{"compound": "perovskite YScO3", "system": "antisite yttrium on the scandium sublattice (Y_Sc)", "method": "ML-r²SCAN with HSE06 band edges", "remark": "further charges may be stable", "(+/0) thermodynamic transition level above the valence band edge [eV]": 0.5}